Machine-learning estimates, not calculations

TiAl(101) on TaN-ended Ta2N(−12−11) (ε-Fe2N structure) was studied in surrogate r²SCAN+rVV10 (remark: this method has passed no lab check, and failed one on pairs that react), where its work of separation equals 3.89 J m⁻².